According to ML-r2SCAN+rVV10, Ta(110) deposited on ZrO2-terminated BaZrO$_{3}$(001) (cubic perovskite type) (remark: this method failed a lab check) has a work of separation of 1.84 J m-2.
According to ML-r2SCAN+rVV10, Pt$_{3}$Sn(111) deposited on B-terminated MgB$_{2}$(0001) (aluminium diboride type) (remark: this method failed a lab check) has a work of separation of 3.59 J m-2.
According to ML-r2SCAN+rVV10, Al(001) deposited on Nb$_{2}$O$_{5}$(100) (B-type pentoxide type) (remark: this method failed a lab check) has a work of separation of 1.38 J m-2.
At the ML-r2SCAN+rVV10 level, Sb(0001) deposited on Na$_{2}$O(111) (antifluorite type) (remark: this method failed a lab check) shows a work of separation of 0.32 J m-2.
At the ML-r2SCAN+rVV10 level, Ca(001) on MgO(001) (rock salt structure) (remark: this method failed a lab check) shows a work of separation of 0.42 J m-2.
According to ML-r2SCAN+rVV10, Rh(111) deposited on CoSi(110) (FeSi type) (remark: this method failed a lab check) has a work of separation of 4.32 J m-2.
At the ML-r2SCAN+rVV10 level, TiAl(101) deposited on PbF$_{2}$(111) (fluorite type) (remark: this method failed a lab check) shows a work of separation of 1.32 J m-2.
At the ML-r2SCAN+rVV10 level, Sr(001) on S-ended Ti2SC(0001) (211 MAX structure) (remark: this method failed a lab check) shows a work of separation of 2.08 J m-2.
At the ML-r2SCAN+rVV10 level, Cu$_{3}$Au(111) deposited on Ti$_{2}$N(110) (anti-rutile type) (remark: this method failed a lab check) shows a work of separation of 3.07 J m-2.
According to ML-r2SCAN+rVV10, Li(110) deposited on AlF$_{3}$(10$\bar{1}$0) (rhombohedral trifluoride type) (remark: this method failed a lab check) has a work of separation of 0.91 J m-2.
According to ML-r2SCAN+rVV10, Mo(110) on ZnF2(110) (rutile structure) (remark: this method failed a lab check) has a work of separation of 1.15 J m-2.
According to ML-r2SCAN+rVV10, Zn(0001) on InTaO4(010) (wolframite structure) (remark: this method failed a lab check) has a work of separation of 0.79 J m-2.
According to ML-r2SCAN+rVV10, Pb(001) deposited on NiSi$_{2}$(110) (fluorite type) (remark: this method failed a lab check) has a work of separation of 1.11 J m-2.
According to ML-r2SCAN+rVV10, Fe(110) deposited on TiO2-terminated SrTiO$_{3}$(001) (cubic perovskite type) (remark: this method failed a lab check) has a work of separation of 1.96 J m-2.
At the ML-r2SCAN+rVV10 level, Sb(0001) deposited on KBr(001) (rock salt type) (remark: this method failed a lab check) shows a work of separation of 0.20 J m-2.
At the ML-r2SCAN+rVV10 level, CoAl(110) deposited on BN(0001) (layered boron nitride structure) (remark: this method failed a lab check) shows a work of separation of 0.35 J m-2.
According to ML-r2SCAN+rVV10, Be(0001) on CaWO4(001) (scheelite structure) (remark: this method failed a lab check) has a work of separation of 0.51 J m-2.
According to ML-r2SCAN+rVV10, Pd(111) deposited on NbC(110) (rock salt type) (remark: this method failed a lab check) has a work of separation of 4.29 J m-2.
At the ML-r2SCAN+rVV10 level, Ru(0001) on W2C(101) (ζ-Fe2N structure) (remark: this method failed a lab check) shows a work of separation of 4.73 J m-2.
According to ML-r2SCAN+rVV10, Ti(0001) deposited on CaF$_{2}$(110) (fluorite type) (remark: this method failed a lab check) has a work of separation of 1.00 J m-2.
At the ML-r2SCAN+rVV10 level, Pd(001) on NiSi2(110) (fluorite structure) (remark: this method failed a lab check) shows a work of separation of 4.27 J m-2.
According to ML-r2SCAN+rVV10, Ir(111) on Ni2Si(100) (Co2Si structure) (remark: this method failed a lab check) has a work of separation of 4.21 J m-2.
At the ML-r2SCAN+rVV10 level, Pt(111) deposited on Li$_{3}$PO$_{4}$(010) (lithiophosphate type) (remark: this method failed a lab check) shows a work of separation of 0.72 J m-2.
At the ML-r2SCAN+rVV10 level, Ir(001) on Ta2C(01−11) (anti-CdI2 structure) (remark: this method failed a lab check) shows a work of separation of 5.43 J m-2.
According to ML-r2SCAN+rVV10, Ni(001) deposited on MoB$_{2}$(01$\bar{1}$2) (rhombohedral MoB$_{2}$ type) (remark: this method failed a lab check) has a work of separation of 4.26 J m-2.
According to ML-r2SCAN+rVV10, Ir(001) on BaF2(111) (fluorite structure) (remark: this method failed a lab check) has a work of separation of 0.66 J m-2.
At the ML-r2SCAN+rVV10 level, Pb(111) on MoC(10−11) (tungsten carbide structure) (remark: this method failed a lab check) shows a work of separation of 1.82 J m-2.
At the ML-r2SCAN+rVV10 level, Rh(111) deposited on NaTaO$_{3}$(120) (orthorhombic perovskite type) (remark: this method failed a lab check) shows a work of separation of 1.02 J m-2.
According to ML-r2SCAN+rVV10, Ir(001) deposited on MgWO$_{4}$(010) (wolframite type) (remark: this method failed a lab check) has a work of separation of 0.91 J m-2.
According to ML-r2SCAN+rVV10, Bi(0001) deposited on Ni$_{2}$Si(210) (Co2Si type) (remark: this method failed a lab check) has a work of separation of 1.23 J m-2.
According to ML-r2SCAN+rVV10, Y(0001) deposited on TiO$_{2}$(110) (brookite structure) (remark: this method failed a lab check) has a work of separation of 3.14 J m-2.
According to ML-r2SCAN+rVV10, Pb(111) on Mo2N(101) (anti-anatase structure) (remark: this method failed a lab check) has a work of separation of 1.70 J m-2.